Estimates for ideal, clean interfaces

Formula, Theory, Remark, Work of separation [J/m²]
bcc Na(100)/PbFCl-type LaSF(001), ML-predicted r2SCAN+rVV10, this method failed a lab check: work of separation, 0.63
Al(001)/VB(111) (CrB type), ML-predicted r2SCAN+rVV10, "this method has passed no lab check, and failed one on pairs that react", 3.43
Im-3m Nb(110) on Pnma LaGaO3(100), ML-predicted r2SCAN+rVV10, this method failed a lab check: work of separation, 2.8
P6/mmm ThNi2(10-11) on R-3c Ti2O3(11-20), ML-predicted r2SCAN+rVV10, -, 2.06